Estimated by a model fitted to DFT

Task: estimate the ML-predicted r2SCAN+rVV10 result for NbO(100) [Pm$\bar{3}$m] on a CsN$_3$(112) [I4/mcm] substrate (remark: this method failed a lab check: work of separation).
Answer: work of separation W$_{sep}$ 1.18 J/m^2

Task: estimate the ML-predicted r2SCAN+rVV10 result for MoP(10$\bar{1}$1) [P$\bar{6}$m2] on a RbDyO$_2$(0001) [R$\bar{3}$m] substrate (remark: this method failed a lab check: work of separation).
Answer: work of separation W$_{sep}$ 0.42 J/m^2

Task: estimate the ML-predicted r2SCAN+rVV10 result for SrMg$_2$As$_2$(0001) [P$\bar{3}$m1] on a SrCl$_2$(111) [Fm$\bar{3}$m] substrate.
Answer: work of separation W$_{sep}$ 0.28 J/m^2

Task: estimate the ML-predicted r2SCAN+rVV10 result for I4/mmm In(001) on Pnma Ir2Si(001).
Answer: work of separation W$_{sep}$ 2.59 J/m^2

Q: What does ML-predicted r2SCAN+rVV10 give for Ta$_3$Al$_2$C(100) [P4$_1$32] on a HfH$_2$(112) [I4/mmm] substrate?
A: The work of separation W$_{sep}$ is 3.49 J/m^2.

Q: What does ML-predicted r2SCAN+rVV10 give for NiSi(011) [Pnma] on a SrCaSn(100) [Pnma] substrate (remark: this method failed a lab check: work of separation)?
A: The work of separation W$_{sep}$ is 1.76 J/m^2.

Q: What does ML-predicted r2SCAN+rVV10 give for W$_5$Si$_3$(100) [I4/mcm] on a NiTiO$_3$(10$\bar{1}$1) [R$\bar{3}$] substrate (remark: this method failed a lab check: work of separation)?
A: The work of separation W$_{sep}$ is 2.05 J/m^2.

Q: What does ML-predicted r2SCAN+rVV10 give for NiSb(10$\bar{1}$0) [P6$_3$/mmc] on a Pt$_2$Ge(11$\bar{2}$1) [P$\bar{6}$2m] substrate?
A: The work of separation W$_{sep}$ is 1.8 J/m^2.

Q: What does ML-predicted r2SCAN+rVV10 give for Ta$_3$B$_2$(100) [P4/mbm] on a Ni$_3$S$_2$(10$\bar{1}$1) [R32] substrate?
A: The work of separation W$_{sep}$ is 3.42 J/m^2.

Q: What does ML-predicted r2SCAN+rVV10 give for RbLuSe$_2$(10$\bar{1}$4) [R$\bar{3}$m] on a K$_3$OI(110) [Pm$\bar{3}$m] substrate?
A: The work of separation W$_{sep}$ is 0.25 J/m^2.

Task: estimate the ML-predicted r2SCAN+rVV10 result for ScTe(10$\bar{1}$0) [P6$_3$/mmc] on a BaCu$_2$S$_2$(101) [Pnma] substrate (remark: this method failed a lab check: work of separation).
Answer: work of separation W$_{sep}$ 1.09 J/m^2

Task: estimate the ML-predicted r2SCAN+rVV10 result for Cu(100) [Fm$\bar{3}$m] on a Ru(10$\bar{1}$1) [P6$_3$/mmc] substrate.
Answer: work of separation W$_{sep}$ 4.22 J/m^2

Task: estimate the ML-predicted r2SCAN+rVV10 result for SrRuO$_3$(010) [Pnma] on a Ni$_3$N(0001) [P6$_3$22] substrate.
Answer: work of separation W$_{sep}$ 3.08 J/m^2

Task: estimate the ML-predicted r2SCAN+rVV10 result for MgSiAs$_2$(001) [I$\bar{4}$2d] on a CsCl(100) [Pm$\bar{3}$m] substrate.
Answer: work of separation W$_{sep}$ 0.96 J/m^2

Task: estimate the ML-predicted r2SCAN+rVV10 result for P-42m AgIn5Se8(001) on Pnma SrSnO3(010).
Answer: work of separation W$_{sep}$ 0.61 J/m^2

Task: estimate the ML-predicted r2SCAN+rVV10 result for SrMg(110) [Pm$\bar{3}$m] on a RbTmO$_2$(10$\bar{1}$4) [R$\bar{3}$m] substrate (remark: this method failed a lab check: work of separation).
Answer: work of separation W$_{sep}$ 0.89 J/m^2

Q: What does ML-predicted r2SCAN+rVV10 give for P63/mmc Tl(0001) on P6/mmm YCu5(0001)?
A: The work of separation W$_{sep}$ is 1.79 J/m^2.

Q: What does ML-predicted r2SCAN+rVV10 give for P63mc CdS(0001)A on P-3m1 La2O2Se(0001)?
A: The work of separation W$_{sep}$ is 0.94 J/m^2.

Task: estimate the ML-predicted r2SCAN+rVV10 result for HoMg(100) [Pm$\bar{3}$m] on a TiSi$_2$(010) [Cmcm] substrate.
Answer: work of separation W$_{sep}$ 3.2 J/m^2

Task: estimate the ML-predicted r2SCAN+rVV10 result for IrGe$_4$(10$\bar{1}$0) [P3$_1$21] on a RuSb$_2$(010) [Pnnm] substrate (remark: this method failed a lab check: work of separation).
Answer: work of separation W$_{sep}$ 1.68 J/m^2

Task: estimate the ML-predicted r2SCAN+rVV10 result for F-43m CdS(110) on I-42d MgSiAs2(101).
Answer: work of separation W$_{sep}$ 0.97 J/m^2

Task: estimate the ML-predicted r2SCAN+rVV10 result for LaS(100) [Fm$\bar{3}$m] on a Ti$_3$AlC(100) [Pm$\bar{3}$m] substrate.
Answer: work of separation W$_{sep}$ 2.06 J/m^2

Q: What does ML-predicted r2SCAN+rVV10 give for an AgMg(110) coating on TaN(110) (rock salt structure) (remark: this method has passed no lab check, and failed one on pairs that react)?
A: The work of separation W$_{sep}$ is 2.76 J/m^2.

Task: estimate the ML-predicted r2SCAN+rVV10 result for La(0001) [P6$_3$/mmc] on a Ti$_2$GaC(0001) [P6$_3$/mmc] substrate.
Answer: work of separation W$_{sep}$ 2.8 J/m^2

Task: estimate the ML-predicted r2SCAN+rVV10 result for Pbam Ru5Si3(110) on Pm-3m HfRu(110).
Answer: work of separation W$_{sep}$ 4.55 J/m^2

Q: What does ML-predicted r2SCAN+rVV10 give for VRh$_3$(100) [Pm$\bar{3}$m] on a Si$_3$N$_4$(10$\bar{1}$0) [P31c] substrate (remark: this method failed a lab check: work of separation)?
A: The work of separation W$_{sep}$ is 3.57 J/m^2.

Q: What does ML-predicted r2SCAN+rVV10 give for LaNi$_2$(110) [Fd$\bar{3}$m] on a LiI(111) [Fm$\bar{3}$m] substrate (remark: this method failed a lab check: work of separation)?
A: The work of separation W$_{sep}$ is 0.85 J/m^2.

Q: What does ML-predicted r2SCAN+rVV10 give for Mo(110) [Im$\bar{3}$m] on a CuInSe$_2$(110) [I$\bar{4}$2d] substrate (remark: this method failed a lab check: work of separation)?
A: The work of separation W$_{sep}$ is 2.44 J/m^2.

Q: What does ML-predicted r2SCAN+rVV10 give for TaRu(110) [P4/mmm] on a Na(110) [Im$\bar{3}$m] substrate?
A: The work of separation W$_{sep}$ is 1.53 J/m^2.

Q: What does ML-predicted r2SCAN+rVV10 give for NbGa$_3$(101) [I4/mmm] on a BeSiN$_2$(100) [Pna2$_1$] substrate (remark: this method failed a lab check: work of separation)?
A: The work of separation W$_{sep}$ is 2.06 J/m^2.

Q: What does ML-predicted r2SCAN+rVV10 give for Nb$_3$Pt(111) [Pm$\bar{3}$n] on a BiPO$_4$(10$\bar{1}$0) [P3$_1$21] substrate (remark: this method failed a lab check: work of separation)?
A: The work of separation W$_{sep}$ is 2.35 J/m^2.

Task: estimate the ML-predicted r2SCAN+rVV10 result for ZrGe(001) [Pnma] on a Ta$_5$Si$_3$(110) [I4/mcm] substrate.
Answer: work of separation W$_{sep}$ 3.84 J/m^2